Q: What does ML-r2SCAN meta-GGA give for amorphous SiO$_2$/HfO$_2$ with a mixed-oxide dipole layer (50% Nd, 50% Mg) (remark: a learned potential made the glass; this method failed a lab check; the HfO2 is largely crystalline)?
A: The threshold shift is -0.487 V.

Q: What does ML-r2SCAN+rVV10 give for a-Si$_{0.8}$Zn$_{0.2}$O$_{0.64}$N$_{0.78}$ (remark: a learned potential made the glass)?
A: The density is 3.14 g/cm³.

Q: What does ML-r2SCAN meta-GGA give for KNi$_{12}$Be$_8$CdAs$_4$ (Pmmm, no. 47)?
A: The estimated band gap is 0.00 eV.

Task: estimate the ML-r2SCAN meta-GGA result for an ErPt$_2$ contact on 6H-SiC (000$\bar{1}$).
Answer: interface energy 1.09 J/m²